These calculated values have been blurred a little, so none is exact

cubic AlAs, substitutional Te on the As sublattice beside an O_As substitution; approximate HSE06 (remark: the host may rearrange around O_As–Te_As(0)); charge transition level (+2/0) below the conduction band minimum 0.73 eV
hexagonal La2O3 in P-3m1, Sr on the La sublattice immediately neighbouring H at an interstitial site; approximate HSE06; transition level above valence band (0/-2) 3.92 eV
wurtzite GaN, P_N-Sc_Ga pair; approximate HSE06 (remark: P_N–Sc_Ga(+6) can rearrange into a lower defect; P_N–Sc_Ga(+6) may not be converged); CBM-referenced depth of ε(+6/+1) 2.93 eV
wurtzite ZnO, N_O substitutional defect with the Na-on-Zn substitution as its nearest neighbour; approximate HSE06 (remark: a level of Na_Zn may be missing); neutral binding energy 1.72 eV
α-quartz GeO2 in P3121, N substituting for O as a nearest neighbour of a vacancy left by a missing O atom; approximate HSE06 (remark: N_O–v_O(0) has rearranged away from the named sites); fixed-charge binding energy (q = 0) 1.11 eV
α-quartz SiO2 in P3221, interstitial Cu beside Sn at a Si site; approximate HSE06 (remark: the host may rearrange around Sn_Si–Cu_i(-1); the host may rearrange around Cu_i(-1)); energy released by the reaction Sn_Si(0) + Cu_i(-1) → Sn_Si–Cu_i(-1) 2.5 eV
2H-MoS2 in P63/mmc, vacancy on the Mo site; approximate HSE06; transition level for -1/-2 relative to the VBM 1.19 eV
bixbyite Sc2O3, Zr substituting for Sc adjacent to Zr occupying one Sc site; approximate HSE06; association energy for Zr_Sc(-1) + Zr_Sc(0) → Zr_Sc–Zr_Sc(-1) 0.29 eV
LiTaO3 in R3c, Ge migration by the interstitial mechanism, rhombohedral, charge +4; approximate HSE06; long-range migration barrier (in all three dimensions) 2.4 eV
baddeleyite-type HfO2, nearest-neighbour configuration of interstitial N and Sn occupying one Hf site; approximate HSE06 (remark: Sn_Hf–N_i(+5) may not be converged); +5/+3 thermodynamic level (from VBM) 0.26 eV
diamond (C), nearest-neighbour pair of a single H interstitial and a single Al atom replacing C; approximate HSE06; 0/-1 charge-state transition energy above the VBM 4.81 eV
baddeleyite (ZrO2), Cl on O's site next to Sr on Zr's site; approximate HSE06 (remark: Cl_O–Sr_Zr(+1) has rearranged away from the named sites; the host may rearrange around Cl_O–Sr_Zr(+1)); +3/+1 level, VBM-referenced 0.44 eV
orthorhombic Si2N2O, O vacancy; approximate HSE06; ε(+2/0) − E_V 1.17 eV
Cu2O in Pn-3m, complex of substitutional Mg on the Cu sublattice and a H interstitial; approximate HSE06 (remark: the host may rearrange around Mg_Cu–H_i(0); the host may rearrange around Mg_Cu(-1); the host may rearrange around H_i(-1)); pair binding energy for a Fermi level at the conduction band's bottom 1.52 eV
crystalline InGaZnO4, with Ga and Zn ordered in rows, Mg on Zn's site next to interstitial F; approximate HSE06 (remark: Mg_Zn–F_i can rearrange into a lower defect; F_i can rearrange into a lower defect); energy lowering upon pairing, Mg_Zn(0) + F_i(-1) → Mg_Zn–F_i(-1) 0.37 eV
zinc-blende SiGe, boron substituting for germanium next to a fluorine atom at an interstitial site, an ordered alloy; approximate HSE06 (remark: B_Ge–F_i(0) can rearrange into a lower defect; B_Ge–F_i can rearrange into a lower defect; F_i can rearrange into a lower defect); binding energy in the neutral charge state 1.2 eV